Learned estimates of DFT results for possibly hypothetical materials

Y5V12Cu9P3Se6 in P4/nmm by ML-r2SCAN meta-GGA → bulk modulus 103 GPa
Li$_{2}$TcBi in F$\bar{4}$3m, #216 by ML-r2SCAN meta-GGA → bulk modulus 64 GPa